Learned estimates of DFT results:

ML-r²SCAN+rVV10 with HSE06 band edges run on Sb (0001)/LaOCl (001) (matlockite type) finished: electron barrier = 2.00 eV
ML-HSE06 run on La₂ScTiO₆(001) slab (P4₂/m), from the bulk band edges finished: ionization potential = 3.06 eV
ML-r2SCAN run on bcc niobium metal, dilute solid solution of tantalum finished: heat of solution from its element = -0.01 eV
ML-r2SCAN run on Nb₃VO₁₀ (P4̄), neutral oxygen vacancy, O-rich conditions finished: formation energy = 3.21 eV
ML-r²SCAN+rVV10 run on C₁₂H₁₃NO₃(101̄1) slab (P3̄) finished: ionization potential = 5.52 eV
ML-r²SCAN with HSE06 band edges run on Y2O2S (P-3m1), Co on O's site (remark: further charges may be stable) finished: transition level above valence band (0/-1) = 2.60 eV
ML-r2SCAN run on Mg2Co3Al (Cmmm) finished: bulk modulus = 97 GPa
ML-HSE06 run on SnBr4 (P21/c) finished: estimated band gap = 3.71 eV